Machine-learning estimates, not calculations

| compound | theory | remark | work of separation [J m-2] |
|---|---|---|---|
| Ta(110)/YZn(100) | ML-r²SCAN+rVV10 | - | 3.36 |
| Au(111)/TiB2(0001) | ML-r²SCAN+rVV10 | - | 4.84 |
| F-43m BN(110) on F-43m AlSb(110) | ML-r²SCAN+rVV10 | - | 0.51 |
| Pm-3m ThRh3(100) on Pm-3m BaSnO3(100) | ML-r²SCAN+rVV10 | this method failed a lab check: work of separation | 3.16 |
| In(001)/LaPt2(111) | ML-r²SCAN+rVV10 | - | 2.26 |
| P6/mmm ScB2(0001) on Cmc21 BaZnF4(010) | ML-r²SCAN+rVV10 | this method failed a lab check: work of separation | 0.72 |
| TaNi2(001)/TaB2(10-11) | ML-r²SCAN+rVV10 | - | 4.14 |
| Sn(100)/Ti5Si3(0001) | ML-r²SCAN+rVV10 | - | 2.33 |
| Pm-3n Cr3Si(110) on Fm-3m SrS(100) | ML-r²SCAN+rVV10 | this method failed a lab check: work of separation | 1.61 |
| Cu(111)/RuGa2(111) | ML-r²SCAN+rVV10 | this method failed a lab check: work of separation | 2.82 |
| PtAl(111)/CdF2(111) | ML-r²SCAN+rVV10 | this method failed a lab check: work of separation | 1.11 |
| AlAs(110)/SrBi2Ta2O9(100) | ML-r²SCAN+rVV10 | - | 1.38 |
| Fm-3m ThN(100) on Pm-3n Nb3Sn(110) | ML-r²SCAN+rVV10 | - | 2.85 |
| Cu2GeTe3(010)/TiO2(110) [P4_2/mnm] | ML-r²SCAN+rVV10 | this method failed a lab check: work of separation | 0.24 |
| P4/mmm FePt(101) on P63/mmc Hf2S(0001) | ML-r²SCAN+rVV10 | - | 4.38 |
| Nb3S4(10-10)/ScPt3(110) | ML-r²SCAN+rVV10 | - | 2.43 |
| Cu(001) on a WSi2(110) substrate | ML-r²SCAN+rVV10 | this method has passed no lab check, and failed one on pairs that react | 3.44 |
| Pt2Te3(0001)/cubic C(111) | ML-r²SCAN+rVV10 | this method failed a lab check: work of separation | 1.99 |
| Fm-3m RbH(110) on Pm-3m BaSnO3(100) | ML-r²SCAN+rVV10 | - | 1.77 |
| LaPt2(111)/BiGaO3(010) | ML-r²SCAN+rVV10 | this method failed a lab check: work of separation | 3.16 |
| Ba3SnO(111)/Na2O(111) | ML-r²SCAN+rVV10 | this method failed a lab check: work of separation | 0.71 |
| Ir(111)/ZrSi2(021) | ML-r²SCAN+rVV10 | - | 4.89 |
| RhTe(10-10)/Ca3SnO(100) | ML-r²SCAN+rVV10 | this method failed a lab check: work of separation | 1.06 |
| VIr3(111)/InTaO4(010) | ML-r²SCAN+rVV10 | this method failed a lab check: work of separation | 1.99 |
| Zr(10-11)/MoSi2(101) | ML-r²SCAN+rVV10 | - | 4.3 |
| PrH2(111)/PtSn(10-10) | ML-r²SCAN+rVV10 | - | 1.44 |
| Pd2Si(11-21)/Ta5Si3(110) | ML-r²SCAN+rVV10 | - | 3.93 |
| Pm-3m LaPd3(111) on F-43m ZnSe(110) | ML-r²SCAN+rVV10 | this method failed a lab check: work of separation | 1.12 |
| Cu(001) on a Sc2O3(110) substrate | ML-r²SCAN+rVV10 | this method failed a lab check: a work of adhesion's change between two substrates | 1.25 |
| YbHg(111)/Pt(111) | ML-r²SCAN+rVV10 | - | 3.43 |
| YCuS2(100)/HfPdSn(100) | ML-r²SCAN+rVV10 | - | 1.2 |
| CoSi2(110)/YPt2(111) | ML-r²SCAN+rVV10 | - | 3.43 |